# Neural-network predictions for known or invented materials

NbLaSi (space group P4/nmm) by ML-DFT-PBEsol -> K_0 76 GPa
Pd3Si (space group I4/mcm) by ML-DFT-r2SCAN -> K_0 182 GPa
V3Ru9Se4 (space group R-3m) by ML-DFT-r2SCAN -> K_0 147 GPa
Rh₂Ac₅ (space group C2/c) by ML-DFT-r2SCAN -> K_0 36.9 GPa
CoCaBaCl₇ (space group P2/c) by ML-DFT-r2SCAN -> K_0 23.3 GPa
Ca₂SiO₄ (space group R-3) by ML-DFT-r2SCAN -> K_0 98 GPa
Ni3SIn4 (space group I4/mmm) by ML-DFT-r2SCAN -> K_0 101 GPa
SnCo₂Mg₃Y₂ (space group Cm) by ML-DFT-r2SCAN -> K_0 61 GPa
MgScTeO6 (space group P42nm) by ML-r2SCAN+U -> K_0 152 GPa
InLu₆La₂ (space group I4/mmm) by ML-DFT-r2SCAN -> K_0 43.4 GPa
Sm₃BOSe₄ (space group Imm2) by ML-DFT-r2SCAN -> K_0 76 GPa
AuCaCuMg (space group P4mm) by ML-DFT-r2SCAN -> K_0 59 GPa
Nb2CoSi2 (space group C2/m) by ML-DFT-PBEsol -> K_0 221 GPa
W₃Sn₈Fe₉ (space group P6/m) by ML-DFT-r2SCAN -> K_0 101 GPa
W₂Hg₂O₇ (space group C2/c) by ML-DFT-r2SCAN -> K_0 65 GPa
Mo₂La₂O₉ (space group P-1) by ML-DFT-r2SCAN -> K_0 84 GPa
Mo₄PuNa₄O₁₆ (space group I4₁/a) by ML-DFT-r2SCAN -> K_0 45.5 GPa
GaFe₃Ni₂Ca₂O₁₂ (space group C2/m) by ML-DFT-r2SCAN -> K_0 150 GPa
Co₂H (space group Pbcn) by ML-DFT-r2SCAN -> K_0 215 GPa
Ac₂S₂Te (space group P-3m1) by ML-DFT-r2SCAN -> K_0 55 GPa
Li₂B (space group Immm) by ML-DFT-r2SCAN -> K_0 32.3 GPa
Mg₃₀SiSnSe₁₉S₁₆ (space group P2₁2₁2₁) by ML-r2SCAN+rVV10 -> K_0 50.6 GPa
In₈WSc₂ (space group P4/mmm) by ML-DFT-r2SCAN -> K_0 74 GPa
Pt₁₁Pd₁₁V₂ (space group P4/m) by ML-DFT-r2SCAN -> K_0 228 GPa
ordered CdTa₀.₅Nb₀.₅O₃ (space group Fm-3m) by ML-DFT-r2SCAN -> K_0 204 GPa
K2PbSnSb2 (space group P3m1) by ML-r2SCAN+rVV10 -> K_0 25.3 GPa
Rb2HfTi3O9 (space group P63/m) by ML-DFT-r2SCAN -> K_0 61 GPa
NiCu₂GeO₄ (space group P4mm) by ML-DFT-r2SCAN -> K_0 151 GPa
CuCa₃Ba₃Sb₂ (space group P-62m) by ML-DFT-r2SCAN -> K_0 27.7 GPa
Fe3ScO6 (space group C2/c) by ML-r2SCAN+U -> K_0 175 GPa
InSiO₃ (space group C2/c) by ML-DFT-r2SCAN -> K_0 96 GPa
Zn₃Te₂As₂SeO₆ (space group Cc) by ML-r2SCAN+rVV10 -> K_0 38.2 GPa